Predictions of a model fitted to DFT for real and hypothetical materials.

compound	space group	method	minimum lattice thermal conductivity κ_min [W/(m K)]
Na12YHf3MoSe15	No. 11	ML-r2SCAN+rVV10	0.571